Estimates only: a machine-learned model predicted what each named method would give, and no value below is a calculation or measurement. Some random noise has been added.

Our ML-predicted HSE06 estimate of the pair binding energy for Ag occupying one Sn site and N occupying one O site on neighbouring sites in litharge-type SnO (remark: all defects neutral) is about 0.1 eV.
Note that the ML-predicted r2SCAN best-site segregation energy for Te substituting for Si at the plane of contact between Ti2Cu3 and Si(110) (remark: an idealized interface) is -2.11 eV.
The value we adopt for the ML-predicted r2SCAN relaxed separation energy per unit area of an interface holding an amount of Cl equivalent to 2.00 ML between Sb(0001) and TaN-ended ε-TaN-type TaN(11-21) (remark: not checked against measurements) is 0.5 J/m².
In the ML-predicted r2SCAN description of bixbyite-type Y2O3(110) coated with Ir(001), with Ti at 13.9 atoms per nm² at the boundary (remark: not checked against measurements), the relaxed work of separation (impurity left on the energetically preferred surface) is 2.1 J/m2.
If you need the full dissociation energy (cost of separating the cluster into a vacancy and individual dopants, all neutral) for a complex of one vacancy and one Se and three Sb on adjoining lattice sites in Si (Fd-3m), ML-predicted HSE06 gives 7.92 eV.
Question: For the O_i defect at the junction of Pt2Ge (Fe2P type) and Si(111) (remark: an idealized interface), what is the best-site segregation energy (interface minus semiconductor interior) in ML-predicted r2SCAN? Answer: about -0.2 eV.
The ML-predicted HSE06 functional places the binding energy (drop in energy from two distant neutral defects to one neutral pair) for one Y atom in place of a host Zn atom next to one F atom in an interstitial position in ZnTe (F-43m) at 3.2 eV.
As for Zn substituting for Si at the boundary between Si(111) and a film of Lu3Si5 (remark: an idealized interface), the segregation energy (final minus initial energy as the dopant leaves the semiconductor interior for the best interface site) with ML-predicted r2SCAN comes out at about -1.7 eV.
